Machine-learning estimates for real and hypothetical materials.

With ML-r2SCAN meta-GGA, we obtain for Fe3Ca4O9 [C2/m] a net moment of 0.001 μB per atom. With ML-r2SCAN meta-GGA, we obtain for PtPdGa [Imm2] a resistivity times mean free path along best axis of 11.4 ×10⁻¹⁶ Ω m².